Estimated by a model fitted to DFT

Pb(001) in contact with Zr-terminated 211 MAX-structured Zr$_{2}$SnC(0001); estimated r2SCAN+rVV10 (remark: this method has passed no lab check, and failed one on pairs that react); interfacial work of separation 2.54 J m-2